1. glassy Sc0.37Al0.36Ta0.18Te0.09Ox: ML-hybrid DFT (HSE06) (remark: a learned potential made the glass) predicted bandgap energy with band tails included 4.73 eV
2. PdTa2O6 [R-3]: ML-DFT (r2SCAN) incompressibility 92 GPa
3. ZnMgBaS3 (010) surface [No. 31], from the bulk band edges: ML-r²SCAN+rVV10 ionization energy 5.69 eV
4. Mn2HgCs3Br9 [No. 160]: ML-r²SCAN+U+rVV10 formation energy per atom -1.46 eV per atom